Task: estimate the ML-r2SCAN meta-GGA result for iron-chromium-cobalt-boron metallic glass (73 at.% Fe, 9 at.% Cr, 5 at.% Co and 13 at.% B) (remark: a learned potential made the glass).
Answer: ΔE_form 0.12 eV atom⁻¹

Task: estimate the ML-r²SCAN+rVV10 result for amorphous In73Ta21Nb6 oxide (remark: a learned potential made the glass).
Answer: ΔE_form -2.21 eV atom⁻¹

Q: What does ML-r²SCAN+rVV10 give for amorphous silicon-oxygen (88 at.% Si and 12 at.% O, density 2.399 g/cm³) (remark: a learned potential made the glass)?
A: The ΔE_form is -0.22 eV atom⁻¹.

Task: estimate the ML-r²SCAN+rVV10 result for amorphous Al79B21 oxynitride with 50% N (remark: a learned potential made the glass).
Answer: ΔE_form -2.11 eV atom⁻¹

Q: What does ML-r²SCAN+rVV10 give for amorphous La/Y-doped ZrO2 (17 cation % La and 6 cation % Y) (remark: a learned potential made the glass)?
A: The ΔE_form is -3.71 eV atom⁻¹.

Q: What does ML-r²SCAN+rVV10 give for a-Al-Zr-Hf-Y-O (cation ratio Al:Zr:Hf:Y = 41:39:13:7) (remark: a learned potential made the glass)?
A: The ΔE_form is -3.53 eV atom⁻¹.

Task: estimate the ML-r²SCAN+rVV10 result for amorphous germanium-antimony-selenium (10 at.% Ge, 26 at.% Sb and 64 at.% Se) (remark: a learned potential made the glass).
Answer: ΔE_form -0.18 eV atom⁻¹

Q: What does ML-r²SCAN+rVV10 give for amorphous Mo63Nb37 oxide (remark: a learned potential made the glass)?
A: The ΔE_form is -2.45 eV atom⁻¹.

Q: What does ML-r²SCAN+rVV10 give for amorphous silver-germanium-sulfur (34 at.% Ag, 27 at.% Ge and 39 at.% S) (remark: a learned potential made the glass)?
A: The ΔE_form is -0.11 eV atom⁻¹.

Task: estimate the ML-r²SCAN+rVV10 result for a-Zr21.1Al14.7Si1.9O51.1N11.2 (remark: a learned potential made the glass).
Answer: ΔE_form -3.07 eV atom⁻¹

Q: What does ML-r²SCAN+rVV10 give for amorphous lutetium-nitrogen-oxygen-hydrogen (39 at.% Lu, 22 at.% N, 9 at.% O and 30 at.% H, density 2.539 g/cm³) (remark: a learned potential made the glass)?
A: The ΔE_form is -1.69 eV atom⁻¹.

Q: What does ML-r²SCAN+rVV10 give for a-Si-Sn-Zn-O (cation ratio Si:Sn:Zn = 70:27:3) (remark: a learned potential made the glass)?
A: The ΔE_form is -2.55 eV atom⁻¹.

Q: What does ML-r²SCAN+rVV10 give for amorphous Si53Al28Ir19 oxide (remark: a learned potential made the glass)?
A: The ΔE_form is -2.78 eV atom⁻¹.

Task: estimate the ML-r²SCAN+rVV10 result for a-(Hf0.6Ti0.22Zr0.18)O2 (remark: a learned potential made the glass).
Answer: ΔE_form -3.63 eV atom⁻¹

Q: What does ML-r²SCAN+rVV10 give for a-Al-In-Mg-O (cation ratio Al:In:Mg = 69:22:9) (remark: a learned potential made the glass)?
A: The ΔE_form is -2.85 eV atom⁻¹.

Task: estimate the ML-r²SCAN+rVV10 result for amorphous germanium-antimony-tellurium (18 at.% Ge, 12 at.% Sb and 70 at.% Te) (remark: a learned potential made the glass).
Answer: ΔE_form 0.05 eV atom⁻¹

Task: estimate the ML-r²SCAN+rVV10 result for amorphous germanium-arsenic-boron (33 at.% Ge, 45 at.% As and 22 at.% B) (remark: a learned potential made the glass).
Answer: ΔE_form 0.07 eV atom⁻¹

Q: What does ML-r²SCAN+rVV10 give for amorphous Zr37Ta37Hf26 oxide (remark: a learned potential made the glass)?
A: The ΔE_form is -3.43 eV atom⁻¹.

Task: estimate the ML-r²SCAN+rVV10 result for a-Ga-Sn-Al-O (cation ratio Ga:Sn:Al = 48:40:12) (remark: a learned potential made the glass).
Answer: ΔE_form -2.01 eV atom⁻¹

Q: What does ML-r²SCAN+rVV10 give for amorphous B31Sc30Ga21Al18 oxide (remark: a learned potential made the glass)?
A: The ΔE_form is -2.93 eV atom⁻¹.

Q: What does ML-r2SCAN meta-GGA give for amorphous iron-silicon-boron (14 at.% Fe, 59 at.% Si and 27 at.% B) (remark: a learned potential made the glass)?
A: The ΔE_form is 0.22 eV atom⁻¹.

Q: What does ML-r²SCAN+rVV10 give for a-Ti-Ge-Al-O (cation ratio Ti:Ge:Al = 44:38:18) (remark: a learned potential made the glass)?
A: The ΔE_form is -2.65 eV atom⁻¹.

Task: estimate the ML-r²SCAN+rVV10 result for a-Te-B-Si-O (cation ratio Te:B:Si = 57:28:15) (remark: a learned potential made the glass).
Answer: ΔE_form -1.68 eV atom⁻¹

Q: What does ML-r²SCAN+rVV10 give for a-Si23B19.6O21.2N36.1 (remark: a learned potential made the glass)?
A: The ΔE_form is -1.56 eV atom⁻¹.

Task: estimate the ML-r²SCAN+rVV10 result for amorphous Te63Ni24Si13 oxide (remark: a learned potential made the glass).
Answer: ΔE_form -1.42 eV atom⁻¹

Task: estimate the ML-r2SCAN meta-GGA result for amorphous Co86Si14 (remark: a learned potential made the glass).
Answer: ΔE_form -0.01 eV atom⁻¹

Task: estimate the ML-r²SCAN+rVV10 result for a-Ta24.2Al11.7Zn1.9O26.1N36 (remark: a learned potential made the glass).
Answer: ΔE_form -1.98 eV atom⁻¹

Task: estimate the ML-r²SCAN+rVV10 result for amorphous Zr58Ga42 oxide (remark: a learned potential made the glass).
Answer: ΔE_form -3.03 eV atom⁻¹

Task: estimate the ML-r²SCAN+rVV10 result for amorphous Se83N14O3 at 2.374 g/cm³ (remark: a learned potential made the glass).
Answer: ΔE_form 0.18 eV atom⁻¹

Task: estimate the ML-r²SCAN+rVV10 result for a-Y-Hf-La-O (cation ratio Y:Hf:La = 61:22:17) (remark: a learned potential made the glass).
Answer: ΔE_form -3.77 eV atom⁻¹

Q: What does ML-r²SCAN+rVV10 give for a-Mg-Nb-Ti-O (cation ratio Mg:Nb:Ti = 47:47:6) (remark: a learned potential made the glass)?
A: The ΔE_form is -2.94 eV atom⁻¹.

Task: estimate the ML-r²SCAN+rVV10 result for amorphous tin-silicon-tellurium (35 at.% Sn, 53 at.% Si and 12 at.% Te) (remark: a learned potential made the glass).
Answer: ΔE_form 0.15 eV atom⁻¹